# Machine-learning estimates for known or invented materials (not simulated directly)

ML-r²SCAN predicts that SrPtSn2Sb (Cm) has an interband ε2 (1 eV) of 31.4.

ML-r2SCAN with spin–orbit coupling predicts that CaPbSe3 (P-31m) has a valence spin splitting coefficient α of 0.0000 eV Å.

ML-r²SCAN predicts that Sb2CoRhGa4 (I4/mmm) has a lowest plasma frequency of 3.10 eV.

ML-r2SCAN+rVV10 gives BaSnOSe (Pnma) an electron mass (along c) of 1.29 m_e.